Approximate values from a learned model for materials that may not exist (not calculations)

K2ZrGe2O7 (C2/c); ML-r2SCAN meta-GGA; binding energy of the electron polaron 157 meV
Ca<sub>2</sub>Ge<sub>3</sub>SeS<sub>7</sub> (R3m); ML-r²SCAN+rVV10 and r²SCAN; binding energy of the electron polaron 37 meV
Y2SeO2 (Immm); ML-r²SCAN+rVV10 and r²SCAN; binding energy of the electron polaron 98 meV
Zn7Cd3Sb4Te7Se (Cm); ML-r2SCAN meta-GGA; binding energy of the electron polaron 5 meV
Ba<sub>2</sub>Zr<sub>3</sub>VF<sub>20</sub> (P1); ML-r²SCAN+rVV10 and r²SCAN; binding energy of the electron polaron 306 meV
Zn<sub>2</sub>Te<sub>3</sub>H<sub>4</sub>SeO<sub>16</sub> (P2<sub>1</sub>); ML-r2SCAN meta-GGA; binding energy of the electron polaron 156 meV
SrAgVO<sub>4</sub> (Pnma); ML-r2SCAN meta-GGA; binding energy of the electron polaron 169 meV
Li<sub>3</sub>As (P6<sub>3</sub>/mmc); ML-r2SCAN meta-GGA; binding energy of the electron polaron 30 meV